Estimates from a network trained on simulations for materials that may not exist:

* I-4 ZnIn2Te4(100) on I-42d SiO2(001): ML-r²SCAN+rVV10 with HSE06 band edges conduction band offset ΔEc (positive if lower in the substrate) -2.32 eV
* rhombohedral ZnPdF6(0001) deposited on cubic zinc selenide (111)A, coincidence cell 2: ML-r²SCAN+rVV10 with HSE06 band edges conduction band offset ΔEc (positive if lower in the substrate) -1.32 eV